Surrogate-model predictions

ML-r2SCAN run on GaP, 0 state of Ru_i, zinc-blende finished: hopping barrier for long-range diffusion = 0.95 eV
ML-predicted r2SCAN run on rhombohedral LaAlO3, +1 state of the Mn interstitial finished: long-range migration barrier = 1.76 eV
surrogate r2SCAN run on Ge [Fd-3m], Ni on interstitial sites with charge +1, diamond-cubic finished: kinetic barrier to long-range diffusion = 0.14 eV
ML-r2SCAN run on SiO2 [P3221], interstitial Cu diffusion, α-quartz, charge 0 finished: migration barrier = 0.09 eV
ML-estimated r2SCAN run on MoS2 [P63/mmc], Cl_int^+1, bulk 2H finished: migration enthalpy = 0.72 eV
ML-HSE06 run on Si3N4 [P63/m], O in interstitial configuration with charge +2, β-phase finished: diffusion barrier = 1.53 eV
surrogate HSE06 run on TiO2 [I41/amd], Ru on interstitial sites [+3], anatase finished: migration energy = 1.47 eV
ML-r2SCAN run on Y2O3, P interstitial, q = +5, bixbyite finished: migration energy = 2.75 eV
ML-estimated r²SCAN run on ZrO2 [P42/nmc], vanadium migration by the interstitial mechanism, tetragonal, charge +2 finished: migration barrier = 2.35 eV
ML-r2SCAN run on SiC [F-43m], S migration by the vacancy mechanism, 3C, on Si's site, paired with a vacancy of Si, charge -1 finished: diffusion barrier = 4.22 eV
ML-estimated r2SCAN run on InGaZnO4 [P2/m], interstitial Pt atom [+1], ordered crystalline finished: migration enthalpy = 0.92 eV
ML-estimated r2SCAN run on GeO2 [P42/mnm], interstitial boron diffusion, rutile, charge +3 finished: activation energy for migration = 0.97 eV